These calculated values have been blurred a little, so none is exact

The 1NN complex of a vacant O site with substitutional C on the O site in monoclinic HfO2 (space group P21/c) was studied in approximate HSE06 (remark: C_O–v_O(+6) may not be converged), where its +6/+4 thermodynamic level (from VBM) equals 2.53 eV. Within approximate HSE06, a complex of C at an interstitial site and P occupying one Si site at nearest-neighbour separation in 4H-SiC is found to have a transition level above valence band (+1/0) of 1.63 eV.